Every entry in this file is a machine-learned estimate of what the listed functional would return, not a calculated or measured result. Some random noise has been added.

When the nearest-neighbour configuration of In on the Ge sublattice and an extra Sc atom between lattice sites in SiGe, ordered as zinc blende (the real alloy is random) is treated with ML-predicted HSE06, the neutral-state binding energy is about 2.22 eV.
[ML-predicted HSE06] The neutral-pair binding energy for the nearest-neighbour pair of interstitial vanadium and a single O atom replacing Ge in Ge is 3.0 eV.
When one Ni atom in place of a host Si atom paired with interstitial Ta at nearest-neighbour distance in SiGe (F-43m) is treated with ML-predicted HSE06, the binding energy (cost of moving the two defects far apart, all species neutral) is about 2.5 eV.
System: an interstitial Ti atom trapped by a vacancy whose nearest neighbours include one Sb in Ge (remark: all defects neutral); functional: ML-predicted HSE06; interstitial-to-cluster binding energy: 2.2 eV.
Evaluating the binding energy (energy released when two neutral defects form a neutral pair) for the first-neighbour pair formed by one vanadium atom in place of a host Ge atom and vanadium at an interstitial site in Ge with ML-predicted HSE06 gives about 2.03 eV.
